Surrogate-model predictions

| Compound | Functional | Separation work [J m⁻²] |
|---|---|---|
| film of KMgF3 (100) (Pm-3m) on ZnSiAs2 (100) (I-42d) | ML-estimated r²SCAN+rVV10 | 0.24 |
| P4/nmm ZrSiS(001) on Fm-3m Fe3Si(100) | ML-estimated r²SCAN+rVV10 | 2 |